strontium titanium oxide (Sr3Ti2O7) in I4/mmm
functional: ML-GW (G₀W₀@r2SCAN)
predicted minimum direct band gap: 4.17 eV

Cu2CdSnTe2S2 in C2
functional: ML-GW (G₀W₀@r2SCAN)
predicted minimum direct band gap: 0.48 eV

Si13H10NO2P in C2
functional: ML-HSE06
predicted minimum direct band gap: 2.75 eV

GaFeCoP2W2O14 in C2
functional: ML-HSE06
predicted minimum direct band gap: 1.98 eV